Q: What does ML-r²SCAN give for Sc3TiGe5MoC3 (space group Cmcm)?
A: The bulk elastic modulus is 136 GPa.

Q: What does ML-r²SCAN give for ordered Cs3.5K0.5MgAlH9 (space group P2_1) (remark: without LO-TO splitting)?
A: The highest phonon wavenumber at q = 0 (without LO–TO splitting) is 1571 cm^-1.

Q: What does ML-r2SCAN with HSE06 band edges give for the point defect Cl_{Se} in ordered BeTe0.5Se0.5 (space group I-42d) (remark: further charges may be stable)?
A: The ε(+1/0) − Ev is 2.64 eV.

Task: estimate the ML-r²SCAN result for CaZrZn5 (space group I4cm).
Answer: bare plasma frequency ωpl 3.61 eV

Q: What does ML-r²SCAN give for non-crystalline Sn0.71Mg0.14In0.09W0.06O1.875 (remark: a learned potential made the glass)?
A: The εs is 14.6.

Q: What does ML-r²SCAN give for non-crystalline In0.64Sn0.33Ge0.03O1.68 (remark: a learned potential made the glass)?
A: The εs is 15.6.

Q: What does ML-r2SCAN+rVV10 give for non-crystalline Zn0.36Sn0.33In0.21Ge0.1O1.535 (remark: a learned potential made the glass)?
A: The E_form is -1.71 eV/atom.

Q: What does ML-r2SCAN+rVV10 give for SnSc3N2 (space group P6_3/mmc)?
A: The bulk elastic modulus is 143 GPa.

Q: What does ML-r2SCAN+rVV10 with HSE06 band edges give for fcc Cu (111) on pyrochlore La2Zr2O7 (110) (remark: this method failed a lab check)?
A: The Ec − EF at the interface is 2.16 eV.

Task: estimate the ML-r²SCAN result for ordered Hf1.5Ti0.5Ir (space group P4mm).
Answer: predicted E_gap 0.00 eV

Q: What does ML-r²SCAN give for GaPd4Ca2As3 (space group P-4m2)?
A: The formation energy is -0.81 eV/atom.

Task: estimate the ML-r2SCAN+rVV10 result for a MnNi(21-32) slab (space group P-3m1).
Answer: work function φ 4.23 eV